Machine-learning estimates, not calculations

hexagonal Pt<sub>2</sub>Ge (10-10) deposited on monoclinic Nb<sub>2</sub>O<sub>5</sub> (001) | estimated r2SCAN+rVV10 (remark: this method failed a lab check: work of separation) | W<sub>sep</sub>: 0.7 J/m²